| Crystal | Method | Remark | n-type SBH [eV] |
|---|---|---|---|
| 1L PdSe2 on a Ni(100) electrode | ML-r2SCAN+rVV10 with HSE06 band edges | this method failed a lab check | 1.03 |
| 1L α-In2Se3 (tetrahedral In down) on a Pb(111) electrode | ML-r2SCAN+rVV10 with HSE06 band edges | this method failed a lab check | 0.12 |
| 1L BiOI on a Ti2CCl2 electrode | ML-r2SCAN+rVV10 with HSE06 band edges | this method failed a lab check | -0.04 |
| 1L phosphorene on a Ti(0001) electrode | ML-r2SCAN+rVV10 with HSE06 band edges | this method failed a lab check | 0.84 |
| 1L Sb2Te3 on a ZrTe2 electrode | ML-r2SCAN+rVV10 with HSE06 band edges | this method failed a lab check | 0.42 |
| 1L SnS2 on an Ag(100) electrode | ML-r2SCAN+rVV10 with HSE06 band edges | this method failed a lab check | 0.15 |
| 1L WS2 on a Tl(10-10) electrode | ML-r2SCAN+rVV10 with HSE06 band edges | this method failed a lab check | 0.32 |
| 1L SnO on a Pt(110) electrode | ML-r2SCAN+rVV10 with HSE06 band edges | this method failed a lab check | 2.16 |
| 1L GaTe on a Cd(0001) electrode | ML-r2SCAN+rVV10 with HSE06 band edges | this method failed a lab check | 0.36 |
| 1L GaSe on a Cu3Au(111) electrode | ML-r2SCAN+rVV10 with HSE06 band edges | this method failed a lab check | 0.77 |
| monolayer WSi2N4 on IrO2(110) | ML-r2SCAN+rVV10 with HSE06 band edges | this method failed a lab check | 2.16 |
| 1L ZrS2 on an As(01-12) electrode | ML-r2SCAN+rVV10 with HSE06 band edges | this method failed a lab check | 0.27 |
| 1L PtS2 on a Cd(10-10) electrode | ML-r2SCAN+rVV10 with HSE06 band edges | this method failed a lab check | 0.72 |
| 1L SnS2 on a WSi2(110) electrode | ML-r2SCAN+rVV10 with HSE06 band edges | this method failed a lab check | 0.37 |
| 1L ZrS2 on a Td-MoTe2 electrode | ML-r2SCAN+rVV10 with HSE06 band edges | this method failed a lab check | 0.27 |
| 1L α-In2Se3 (octahedral In down) on a HfSiS electrode | ML-r2SCAN+rVV10 with HSE06 band edges | this method failed a lab check | -0.21 |
| 1L WSSe (Se side down) on a Sn(101) electrode | ML-r2SCAN+rVV10 with HSE06 band edges | this method failed a lab check | 1.10 |
| 1L BiOCl on an Os(10-10) electrode | ML-r2SCAN+rVV10 with HSE06 band edges | this method failed a lab check | -0.22 |
| 1L HfSe2 on a PtTe electrode | ML-r2SCAN+rVV10 with HSE06 band edges | this method failed a lab check | 0.26 |
| 1L SnS2 on a VS2 electrode | ML-r2SCAN+rVV10 with HSE06 band edges | this method failed a lab check | 0.61 |
| monolayer HfS2 on ZrSiSe | ML-r2SCAN+rVV10 with HSE06 band edges | this method failed a lab check | 0.29 |
| 1L BiOBr on a Ti2CCl2 electrode | ML-r2SCAN+rVV10 with HSE06 band edges | this method failed a lab check | -0.09 |
| 1L SnO on a Cu3Au(111) electrode | ML-r2SCAN+rVV10 with HSE06 band edges | this method failed a lab check | 1.48 |
| monolayer MoS2 on NiSi2(111) | ML-r2SCAN+rVV10 with HSE06 band edges | this method failed a lab check | 0.50 |
| monolayer PdSe2 on Mo(110) | ML-r2SCAN+rVV10 with HSE06 band edges | this method failed a lab check | 1.12 |
| monolayer WSSe (Se side down) on Al(111) | ML-r2SCAN+rVV10 with HSE06 band edges | this method failed a lab check | 0.87 |
| monolayer MoS2 on Pt(110) | ML-r2SCAN+rVV10 with HSE06 band edges | this method failed a lab check | 0.89 |
| 1L HfS2 on an IrTe2 electrode | ML-r2SCAN+rVV10 with HSE06 band edges | this method failed a lab check | 0.31 |
| 1L GaTe on a CoSi2(110) electrode | ML-r2SCAN+rVV10 with HSE06 band edges | this method failed a lab check | 0.64 |
| 1L MoSi2N4 on a Ti2CCl2 electrode | ML-r2SCAN+rVV10 with HSE06 band edges | this method failed a lab check | 1.36 |
| 1L ZrSe2 on a Zr(10-10) electrode | ML-r2SCAN+rVV10 with HSE06 band edges | this method failed a lab check | 0.37 |
| monolayer PdSe2 on Cu(100) | ML-r2SCAN+rVV10 with HSE06 band edges | this method failed a lab check | 0.89 |